# Predictions of a model fitted to DFT for possibly hypothetical materials (not first-principles results)

ML-r²SCAN gives Hf3Pt (space group Pm-3m) a Poisson ratio (ν) of 0.36.
ML-r²SCAN gives Ca3Au4Ge2As2 (space group Immm) a Poisson ratio (ν) of 0.33.
ML-r²SCAN predicts that ZrRh2Au (space group P4/mmm) has a Poisson ratio (ν) of 0.29.
ML-r²SCAN predicts that CaGa2TiO6 (space group R3) has a Poisson ratio (ν) of 0.33.
ML-r²SCAN predicts that Ti4V3 (space group I-43d) has a Poisson ratio (ν) of 0.37.
ML-r²SCAN+rVV10 predicts that CsBiTeS (space group P2_1/c) has a Poisson ratio (ν) of 0.30.
ML-r²SCAN+rVV10 gives Lu2ZnInBi5 (space group I-42d) a Poisson ratio (ν) of 0.32.
ML-r²SCAN predicts that samaria (Sm2O3) (space group P-3m1) has a Poisson ratio (ν) of 0.34.
ML-r²SCAN gives CaYRh2Al (space group Imm2) a Poisson ratio (ν) of 0.33.
ML-r²SCAN predicts that YHf4O8 (space group R-3m) has a Poisson ratio (ν) of 0.27.
ML-r²SCAN gives Sc6GaCuNi4 (space group P4/mmm) a Poisson ratio (ν) of 0.31.
ML-r²SCAN predicts that CaYMg15Ni3Ge4 (space group P-6m2) has a Poisson ratio (ν) of 0.24.